Rough figures, taken from calculations and perturbed at random

{"formula": "alpha-alumina", "case": "carbon-yttrium pair (C_Al–Y_Al)", "xc": "approximate DFT-HSE06", "ε(1+/0) − E_v [eV]": 4.86}
{"formula": "4H-silicon carbide", "case": "silicon antisite on the carbon site neighboring vanadium replacing silicon", "xc": "approximate DFT-HSE06", "complex binding energy (Si_C⁰ + vanadium_Si⁰ ⇌ (Si_C–vanadium_Si)⁰, positive if bound) [eV]": 0.93}